Estimates, from a fitted model

Each compound, then its ML-estimated lattice parameter [angstroms]
Cu3 O1 [Pm-3m]: 3.825
LaNi0.84Bi1.77Sb0.27 [P4/nmm]: 5.042
Lu0.9Ga0.3Fe5.7Sn6 [P6/mmm]: 5.694
CsCeTe4 [P4/nbm]: 7.12
SrBi0.06Sb1.94Se4 [R-3m]: 6.78
NdNiBi [F-43m]: 6.55
Ag5Sr2O6 [P-31m]: 5.917
Fe1 In1 S7 Sm3 [P6_3]: 10.16
Br5 C4 F3 O3 Pt1 S1 [R-3]: 12.66
Mn0.38Pb0.43Bi2.19Te3.85S0.15 [R-3m]: 4.372
Al12 Hf3 Lu1 [Pm-3m]: 4.436
Cl6 K1 Rb2 Sc1 [Fm-3m]: 10.64
FeGaS7Sb3 [P63]: 8.97
Al1 B6 Ba6 O18 Rh1 [R-3]: 10.43
Ag3 B3 O9 Y2 [R-3c]: 9.10
Br3 Ce9 Sb16 [P6_3/m]: 10.00
Al3 Ba4 Li1 N6 [Im-3m]: 7.55
Co3 Dy1 In4 O12 [Pn-3]: 8.18
MnAlCr4O8 [F-43m]: 8.26
As4 Ca1 Pd3 S12 [Im-3]: 9.49
Ga2 O5 Re1 [P4/n]: 6.64
NiFeCe [P-62m]: 6.77
As1 Ir1 Mn3 [Pm-3m]: 4.510
MgNi0.2CrFe0.8As2 [I4/mmm]: 3.930
Ce1 H1 Mn1 Si1 [P4/nmm]: 4.345
Tl1.6992Sn1.1328Au0.216Si0.952 [Pm-3m]: 6.54
Ga1 N2 [P6_3/mmc]: 3.699
Ca1 Hf4 N12 [Im-3]: 7.43
Nd3CoAlS7 [P63]: 9.94
Al1 Ni1 Pt2 [Fm-3m]: 4.492
Er0.94Y0.06VO4 [I4_1/amd]: 7.17
F6 Na3 Tl1 [Fd-3]: 8.85